Within ML-r2SCAN, the (110) surface of Ti4Ag4Au [I4/mmm] is found to have a workfunction of 4.21 eV. The (0001) surface of Ca11Te3As7 [P-3m1] was studied in ML-r²SCAN+rVV10, where its workfunction equals 3.92 eV.